{"compound": "orthorhombic SbTeBr", "space_group": "Pmn21", "method": "ML-HSE06+D3", "estimated electronic band gap [eV]": 1.1}
{"compound": "rhombohedral VLa6O12", "space_group": "R-3", "method": "ML-HSE06", "estimated electronic band gap [eV]": 0.0}
{"compound": "triclinic Mg2SbBO6", "space_group": "P-1", "method": "ML-HSE06", "estimated electronic band gap [eV]": 5.1}
{"compound": "Sr2CuFeO3Se", "space_group": "F222", "method": "ML-HSE06", "estimated electronic band gap [eV]": 2.4}